Fe4CoPtB2 (space group I4/mcm) by ML-r²SCAN → permittivity at 633 nm (ε1) -3.8
Zn0.25Mg0.75Se/In0.875Ga0.125P on InP(001) by ML-HSE06 with spin–orbit coupling → predicted first layer's gap 3.09 eV
SrAs2O6 (space group Pnma) by ML-r²SCAN → Young's modulus 185 GPa
Ru₂FeZr₂CuPd₂ (space group P4̄m2, tetragonal) by ML-r²SCAN → elastic constant (C11) 268 GPa